Surrogate-model predictions

Within ML-r2SCAN+rVV10, the face-centered cubic aluminum(100)/cubic magnesium aluminate (110) interface (remark: this method failed a lab check: work of separation) is found to have an ideal work of separation of 1.21 J m⁻². Within ML-r2SCAN+rVV10, the zirconium monosilicide (210)–palladium(001) interface (remark: this method has passed no lab check, and failed one on pairs that react) is found to have an ideal work of separation of 4.41 J m⁻². Within ML-r2SCAN+rVV10, the face-centered cubic rhodium(111)/trigonal magnesium chloride (0001) interface (remark: this method failed a lab check: work of separation) is found to have an ideal work of separation of 0.34 J m⁻². Within ML-r2SCAN+rVV10, the face-centered cubic platinum(100)/tetragonal barium ditelluride (112) interface (remark: this method failed a lab check: work of separation) is found to have an ideal work of separation of 2.2 J m⁻². Within ML-r2SCAN+rVV10, the dimolybdenum carbide (101)–copper(001) interface (remark: this method has passed no lab check, and failed one on pairs that react) is found to have an ideal work of separation of 3.23 J m⁻². Cmcm MgTi2O5(001) on Pm-3m Ca3PN(100) was studied in ML-r2SCAN+rVV10, where its ideal work of separation equals 1.94 J m⁻². Within ML-r2SCAN+rVV10, the orthorhombic Ti3B4(001)/tetragonal molybdenum dioxide (001) interface is found to have an ideal work of separation of 3.61 J m⁻². the tetragonal niobium tetratelluride (100)/orthorhombic Ti6Ge5(011) interface was studied in ML-r2SCAN+rVV10, where its ideal work of separation equals 1.89 J m⁻². Within ML-r2SCAN+rVV10, the hexagonal dihafnium sulfide (0001)/orthorhombic nickel monosilicide (111) interface is found to have an ideal work of separation of 4.74 J m⁻². Within ML-r2SCAN+rVV10, the cubic NbRuSb(110)/orthorhombic zinc orthostannate (010) [spinel (110)] interface is found to have an ideal work of separation of 2.87 J m⁻². Within ML-r2SCAN+rVV10, the tetragonal tantalum dioxide (100)/cubic germanium telluride (100) interface (remark: this method failed a lab check: work of separation) is found to have an ideal work of separation of 0.3 J m⁻². Within ML-r2SCAN+rVV10, the cubic vanadium nitride (100)/cubic LuMg(111) interface is found to have an ideal work of separation of 2.01 J m⁻². Pb(001) on Sn-ended CaSnO3(010) (orthorhombic perovskite structure) was studied in ML-r2SCAN+rVV10 (remark: this method failed a lab check: a work of adhesion's change between two substrates), where its ideal work of separation equals 0.83 J m⁻². the tetragonal titanium hydride (112)/monoclinic strontium pyroborate (001) interface was studied in ML-r2SCAN+rVV10 (remark: this method failed a lab check: work of separation), where its ideal work of separation equals 1.28 J m⁻². Fm-3m Al(111) on Pmmn Cu3Ge(100) was studied in ML-r2SCAN+rVV10, where its ideal work of separation equals 2.28 J m⁻². Pmc21 InGaN2(010) [wurtzite (10-10)] on P4/nmm SnO(001) was studied in ML-r2SCAN+rVV10, where its ideal work of separation equals 0.98 J m⁻².